Estimated by a model fitted to DFT

rock-salt MgO, Mnᵢ migration, neutral
functional: ML-estimated r²SCAN
migration barrier: 0.26 eV

ZnTe [F-43m], Co migration by the interstitial mechanism, zinc-blende, charge +1
functional: surrogate r²SCAN
migration barrier: 0.5 eV

rutile GeO₂, Asᵢ migration, -1 charge state
functional: estimated r²SCAN
migration barrier: 1.07 eV

β-Si₃N₄, Sᵢ migration, +2 charge state
functional: estimated HSE
migration barrier: 0.65 eV

ordered zinc-blende In₀.₅Ga₀.₅As, Pdᵢ migration, +2 charge state
functional: ML-estimated HSE
migration barrier: 0.55 eV

monoclinic ZrO₂, Bᵢ migration, -1 charge state
functional: ML-predicted HSE
migration barrier: 1.74 eV

rutile TiO₂, P–vacancy pair moving on the O sublattice, +1 charge state
functional: surrogate r²SCAN
migration barrier: 1.7 eV

diamond-cubic Si, Sb–vacancy pair moving on the Si sublattice, +2 charge state
functional: ML-estimated HSE
migration barrier: 1.97 eV

fluorite-type CoSi₂, W–vacancy pair moving on the Si sublattice
functional: estimated r²SCAN
migration barrier: 2.3 eV

zinc-blende AlAs, Pdᵢ migration, neutral
functional: ML-estimated r²SCAN
migration barrier: 0.47 eV

zircon-type HfSiO₄, Srᵢ migration, +2 charge state
functional: ML-predicted HSE
migration barrier: 0.44 eV

zinc-blende ZnSe, Ti–vacancy pair moving on the Zn sublattice, -2 charge state
functional: estimated r²SCAN
migration barrier: 1.5 eV